Estimated by a model fitted to DFT

| crystal | theory | remark | work of separation [J/m²] |
|---|---|---|---|
| hexagonal MoTe2(0001) on Pd3P2S8(0001) | estimated r2SCAN+rVV10 | - | 0.16 |
| PtIn2(111) on YMg(100) | estimated r2SCAN+rVV10 | - | 2.45 |
| Ti3O(10-10) on BAs(110) | estimated r2SCAN+rVV10 | this method failed a lab check: work of separation | 2.66 |
| Cu3Al(021) on Cu(111) | estimated r2SCAN+rVV10 | - | 3.38 |
| LaRu2(111) on Pb(111) | estimated r2SCAN+rVV10 | - | 2.02 |
| Fm-3m LaMg3(100) on R-3m KLaO2(0001) | estimated r2SCAN+rVV10 | this method failed a lab check: work of separation | 0.21 |
| Li2Se(110) on As2S3(010) | estimated r2SCAN+rVV10 | - | 0.42 |
| Pt(111) bonded to MoO2(010) | estimated r2SCAN+rVV10 | this method has passed no lab check, and failed one on pairs that react | 0.91 |